Approximate values from a learned model (not calculations):

amorphous Si81Al19 oxynitride with 40% N; ML-r²SCAN+rVV10 (remark: a learned potential made the glass); material density: 2.75 g/cm³
Al (100) (Fm-3m) on a SrSnO3 (001) (Pnma) substrate; ML-r²SCAN+rVV10 with HSE06 band edges (remark: this method failed a lab check); Schottky barrier height for electrons: -0.24 eV